Rough figures, taken from calculations and perturbed at random

{"compound": "4H-SiC", "system": "Al in place of one Si atom paired with Mg on the Si site", "method": "approximate HSE06", "Fermi-level-dependent binding energy at mid-gap [eV]": -0.64}
{"compound": "m-HfO2", "system": "copper interstitial", "method": "approximate HSE06", "ε(+2/+1) above the valence band maximum [eV]": 2.38}
{"compound": "crystalline InGaZnO4, with Ga and Zn ordered in rows", "system": "one N atom in place of a host O atom paired with Sn substituting for Ga at nearest-neighbour distance", "method": "approximate HSE06", "binding energy of the complex formed via N_O(0) + Sn_Ga(+1) → N_O–Sn_Ga(+1) [eV]": -0.02}
{"compound": "monoclinic ZrO2", "space_group": "P21/c", "system": "nearest-neighbour configuration of a single Ta atom replacing Zr and one N atom in place of a host O atom", "method": "approximate HSE06", "binding energy (positive if they attract) (between neutral defects) [eV]": 3.26}
{"compound": "BAs", "space_group": "F-43m", "system": "La in interstitial configuration [+3], zinc-blende", "method": "approximate r2SCAN", "remark": "r2SCAN's barrier changed by -0.31 eV from the smaller supercell to the larger, so it may not be converged in the cell's size; The final single points moved r2SCAN's barrier by +0.19 eV, so it depends on the k-points, or on which electronic state a run finds", "migration barrier (in all three dimensions) [eV]": 2.02}
{"compound": "c-Si", "system": "complex of a single N atom replacing Si and substitutional S on the Si site at nearest-neighbour separation", "method": "approximate HSE06", "neutral complex dissociation energy [eV]": 2.54}
{"compound": "BN", "space_group": "F-43m", "system": "C on the N site paired with Mg replacing a B atom", "method": "approximate HSE06", "-1/-2 level below the conduction band minimum [eV]": 1.58}
{"compound": "wurtzite BeO", "system": "Pd interstitial [0]", "method": "approximate HSE06", "migration enthalpy (within the (0 0 1) plane) [eV]": 0.93}